Estimates only: a machine-learned model predicted what each named method would give, and no value below is a calculation or measurement. Some random noise has been added.

Here the work of separation for the platinum(111)-on-germanium dioxide (101) (rutile type) interface carrying 2.2e14 atoms/cm² of oxygen (remark: this method failed a lab check: a work of adhesion's change between two substrates) is given by ML-r2SCAN+rVV10 as 1.46 J/m^2.
For reference, the ML-HSE06 binding energy of the complex (positive if bound) for neutral pair from neutral constituents for Ga on Al's site next to interstitial Au in zinc-blende AlAs (F-43m) is 0.3 eV.
The ML-r2SCAN+rVV10 number for the relaxed separation work (lower of the values for leaving the impurity on the film or on the substrate) of copper(111) deposited over 9.7e14 fluorine atoms per square centimetre on N-ended tantalum nitride (10-12) (tungsten carbide type) (remark: this method has passed no lab check, and failed one on pairs that react) is 0.24 J/m^2.
Estimated interface segregation energy (referenced to the dopant inside the semiconductor, negative if the best interface site attracts it) for cadmium on silicon(001) with interstitial copper at the interface (remark: an idealized interface) (ML-r2SCAN): about -1.81 eV.
Result for titanium disilicide (010) (C54 type) coated with tantalum(110), with 1.3e15 atoms/cm² of chromium at the boundary (remark: this method has passed no lab check, and failed one on pairs that react), ML-r2SCAN+rVV10 level, work of separation (relaxed separated slabs minus the joined interface, per unit area, with the impurity on its preferred side): about 4.6 J/m^2.
In ML-HSE06, the attachment energy (one extra neutral interstitial joining a neutral cluster, positive if bound) associated with an extra carbon atom between lattice sites trapped by the vacancy-dopant cluster B4V in diamond cubic Si (Fd-3m) is 2.5 eV.
